Q: What does ML-r²SCAN give for a Nb$_{3}$In gate on a-SiO$_{2}$ (remark: a learned potential made the glass)?
A: The unrelaxed interfacial separation energy per unit area is 0.65 J/m².

Task: estimate the ML-r²SCAN result for AuAl on amorphous HfO2 with 4.5 O/nm² between them (remark: a learned potential made the glass).
Answer: unrelaxed interfacial separation energy per unit area 3.65 J/m²

Q: What does ML-r²SCAN give for an OsTi gate on a-HfO$_{2}$ (remark: a learned potential made the glass)?
A: The unrelaxed interfacial separation energy per unit area is 3.50 J/m².

Q: What does ML-r²SCAN give for a crystalline Au$_{3}$Ag gate on a-ZrO$_{2}$, with 7 interfacial O atoms per nm² (remark: a learned potential made the glass)?
A: The unrelaxed interfacial separation energy per unit area is 2.61 J/m².

Task: estimate the ML-r²SCAN result for Nb3Ir on amorphous Al2O3 (remark: a learned potential made the glass).
Answer: unrelaxed interfacial separation energy per unit area 2.70 J/m²

Q: What does ML-r²SCAN give for a BeTi gate on a-ZrO$_{2}$ (remark: a learned potential made the glass)?
A: The unrelaxed interfacial separation energy per unit area is 4.33 J/m².

Task: estimate the ML-r²SCAN result for a NiIr gate on a-Al$_{2}$O$_{3}$, with 2 interfacial O atoms per nm² (remark: a learned potential made the glass).
Answer: unrelaxed interfacial separation energy per unit area 1.73 J/m²

Q: What does ML-r²SCAN give for a V$_{3}$Bi gate on a-HfSiO$_{4}$ (remark: a learned potential made the glass)?
A: The unrelaxed interfacial separation energy per unit area is 0.33 J/m².

Q: What does ML-r²SCAN give for a BeIn gate on a-HfO$_{2}$, with 2 interfacial O atoms per nm² (remark: a learned potential made the glass)?
A: The unrelaxed interfacial separation energy per unit area is 2.89 J/m².

Task: estimate the ML-r²SCAN result for a HfRu gate on a-ZrO$_{2}$ (remark: a learned potential made the glass).
Answer: unrelaxed interfacial separation energy per unit area 3.68 J/m²

Q: What does ML-r²SCAN give for largely disordered NiZr on amorphous HfSiO4 (remark: a learned potential made the glass)?
A: The unrelaxed interfacial separation energy per unit area is 2.91 J/m².

Task: estimate the ML-r²SCAN result for a Pt$_{3}$Nb gate on a-Al$_{2}$O$_{3}$, with 4.5 interfacial O atoms per nm² (remark: a learned potential made the glass).
Answer: unrelaxed interfacial separation energy per unit area 2.63 J/m²